Surrogate-model predictions

crystal; functional; remark; result
rhombohedral BaTiO3(11-20) on SrGa4O7(110); ML-r²SCAN+rVV10; -; separation work 1.5 J/m^2
I4/mmm WSi2(101) on P63/m Nb3Te4(10-10); ML-r²SCAN+rVV10; -; separation work 1.6 J/m^2
Rh(001) on B-ended MgB2(0001) (aluminium diboride structure); ML-r²SCAN+rVV10; this method has passed no lab check, and failed one on pairs that react; ideal work of separation (W_sep) 5.6 J/m^2
Hf3Si2(100) on HgPo(100); ML-r²SCAN+rVV10; -; separation work 2.3 J/m^2
Fm-3m Ir(111) on Fm-3m Co2MnGe(111); ML-r²SCAN+rVV10; -; separation work 5 J/m^2
Fm-3m CeO2(111) on P-3m1 Tm2O2S(0001); ML-r²SCAN+rVV10; -; separation work 2.1 J/m^2
Ni(111) on Sr-ended SrHfO3(010) (orthorhombic perovskite structure); ML-r²SCAN+rVV10; this method failed a lab check: a work of adhesion's change between two substrates; ideal work of separation (W_sep) 1.3 J/m^2
Ni3Si(110) on tetragonal MoO2(100); ML-r²SCAN+rVV10; -; separation work 2.1 J/m^2
Ru(0001) on TiS2(0001); ML-r²SCAN+rVV10; this method failed a lab check: work of separation; separation work 1.7 J/m^2
Mo2N(100) on ZnSb(010); ML-r²SCAN+rVV10; this method failed a lab check: work of separation; separation work 1.8 J/m^2
PdGa(110) on Mo5Si3(110); ML-r²SCAN+rVV10; -; separation work 3.6 J/m^2
Nb2O5(100) on NaH(100); ML-r²SCAN+rVV10; -; separation work 0.6 J/m^2
Cu(100) on Ti3O(10-11); ML-r²SCAN+rVV10; -; separation work 3.5 J/m^2
Hf2Te(001) on TiSi(110); ML-r²SCAN+rVV10; -; separation work 1.5 J/m^2
P6/mmm TiB2(0001) on Pnma IrGe(011); ML-r²SCAN+rVV10; -; separation work 4.7 J/m^2
LaMg3(111) on Ti5Al2C3(0001); ML-r²SCAN+rVV10; -; separation work 2.5 J/m^2
Cr(110) coating on C-terminated antiperovskite-type Ti3AlC(001); ML-r²SCAN+rVV10; this method has passed no lab check, and failed one on pairs that react; ideal work of separation (W_sep) 3.6 J/m^2
P6422 TaSi2(10-10) on Fm-3m KH(110); ML-r²SCAN+rVV10; this method failed a lab check: work of separation; separation work 1.3 J/m^2
CoGe(110) on AgAlTe2(103); ML-r²SCAN+rVV10; this method failed a lab check: work of separation; separation work 1.7 J/m^2
Gd2BiO2(001) on Yb(100); ML-r²SCAN+rVV10; -; separation work 2.5 J/m^2
I4/mmm BaO2(001) on I4/mcm KN3(001); ML-r²SCAN+rVV10; -; separation work 0.4 J/m^2
YbHg(110) on La2Zr2O7(110); ML-r²SCAN+rVV10; this method failed a lab check: work of separation; separation work 1.2 J/m^2
Pm-3n Cr3Si(100) on Fm-3m BaF2(111); ML-r²SCAN+rVV10; this method failed a lab check: work of separation; separation work 0.8 J/m^2
P4/mbm Ta3B2(100) on Cmcm TaB(111); ML-r²SCAN+rVV10; -; separation work 5.1 J/m^2